compound & symmetry & system & theory & remark & result \\
\hline
(02$\bar{2}$1)-oriented Hg6 K1 Pt1 Rb1 Zn1 surface & No. 160 & - & ML-r2SCAN & - & electron work function 3.12 eV \\
ScRe2 on Ga2AsSb(001) & - & - & ML-r2SCAN & - & γ$_{int}$ 0.31 J/m^2 \\
Ru7 Sm1 & No. 69 & interchange of one Ru atom and one Sm atom, charge: 0 & ML-r2SCAN & - & site-exchange energy for two neighboring atoms 2.44 eV \\
Ta3Mo4 & I4/mmm & (112) surface & ML-r2SCAN & - & electron work function 4.14 eV \\
Au1 Ba2 Ca2 Ir2 O11 & No. 6 & - & ML-PBEsol & - & bulk modulus K 100 GPa \\
SrZr0.25Ge0.75O3/LaAl0.5Lu0.5O3 on La0.5Bi0.5ScO3(001) & - & - & an ML model of a dielectric-dependent hybrid + SOC & this method failed a lab check & valence-band offset (first layer minus the second layer) -0.20 eV \\
amorphous Si$_{0.9}$Al$_{0.1}$O$_{0.935}$N$_{0.677}$ & - & - & ML-r²SCAN with HSE06's shift & a learned potential made the glass; this method failed a lab check & estimated Tauc band gap 5.34 eV \\
Cu5AuGa2 & P321 & - & ML-r2SCAN & - & rigidity modulus 40.5 GPa \\
C2 Ge1 La1 Sc1 & No. 2 & - & ML-r²SCAN+rVV10 & - & estimated E$_{gap}$ 0.00 eV \\
Hf1 O9 Se1 Y4 & No. 82 & - & ML-r²SCAN+rVV10 & - & estimated E$_{gap}$ 2.09 eV \\
Ac3GeS2 & Immm & neutral S vacancy, S-rich & ML-r²SCAN+rVV10 & - & E$_{form}$ 5.37 eV \\
AlAs0.5P0.5/In0.0625Ga0.9375As0.5Sb0.5 on GaAs(110) & - & - & ML-HSE06 + SOC & this method failed a lab check & conduction-band offset (second layer minus the first layer) 0.09 eV \\
a-SiO$_{2}$/a-HfO$_{2}$ heterostructure with a ternary oxide interlayer of 50 cation% Ac and 50 cation% Sc & - & - & ML-r2SCAN & a learned potential made the glass; this method failed a lab check; the HfO2 is largely crystalline & threshold voltage shift ΔV$_{th}$ -0.413 V \\
Ag1 Au1 Li1 Sb2 & No. 221 & - & ML-r2SCAN & - & plasma frequency 6.40 eV \\
amorphous (HfO$_{2}$)$_{0.571}$(Sc$_{2}$O$_{3}$)$_{0.221}$(Al$_{2}$O$_{3}$)$_{0.207}$ & - & - & ML-r2SCAN & a learned potential made the glass & static relative permittivity 16.6 \\
(21$\bar{3}$1)-oriented B1 Hf6 P2 surface & No. 189 & - & ML-r²SCAN+rVV10 & - & electron work function 3.79 eV \\